Output of a DFT surrogate for materials that may not exist (not simulated directly)

an amorphous SiZrO<sub>4</sub>/InAlAs<sub>2</sub> stack was studied in ML-r2SCAN with hybrid band edges (remark: a learned potential made the glass; this method failed a lab check), where its conduction band offset (SiZrO<sub>4</sub> relative to InAlAs<sub>2</sub>) equals 2.09 eV.

an amorphous In<sub>0.6</sub>Zn<sub>0.4</sub>O<sub>1.3</sub>/Si stack was studied in ML-r2SCAN with hybrid band edges (remark: a learned potential made the glass; this method failed a lab check), where its conduction band offset (In<sub>0.6</sub>Zn<sub>0.4</sub>O<sub>1.3</sub> relative to Si) equals -1.48 eV.

Within ML-r2SCAN with hybrid band edges, an amorphous Zr<sub>0.8</sub>Ta<sub>0.2</sub>O<sub>2.1</sub>/Si stack (remark: a learned potential made the glass; this method failed a lab check) is found to have a conduction band offset (Zr<sub>0.8</sub>Ta<sub>0.2</sub>O<sub>2.1</sub> relative to Si) of 0.97 eV.

an amorphous Nb<sub>0.9</sub>Zr<sub>0.1</sub>O<sub>2.45</sub>/monolayer MoS<sub>2</sub> stack was studied in ML-r2SCAN with hybrid band edges (remark: a learned potential made the glass; this method failed a lab check), where its conduction band offset (Nb<sub>0.9</sub>Zr<sub>0.1</sub>O<sub>2.45</sub> relative to MoS<sub>2</sub>) equals 0.45 eV.